Predictions of a model fitted to DFT (not first-principles results):

ML-DFT-r2SCAN gives ReN deposited on SiO2 (remark: a learned potential made the glass; this method failed a lab check) an effective work function of 4.31 eV.
ML-DFT-r2SCAN gives crystalline ZrWC2 deposited on Al2O3, with 7 interfacial O atoms per nm² (remark: a learned potential made the glass; this method failed a lab check) an effective work function of 4.48 eV.
ML-DFT-r2SCAN predicts that crystalline TiZrC2 deposited on HfO2, with 2 interfacial O atoms per nm² (remark: a learned potential made the glass; this method failed a lab check) has an effective work function of 3.49 eV.
ML-DFT-r2SCAN predicts that Cu3Sc deposited on SiO2 (remark: a learned potential made the glass; this method failed a lab check) has an effective work function of 3.64 eV.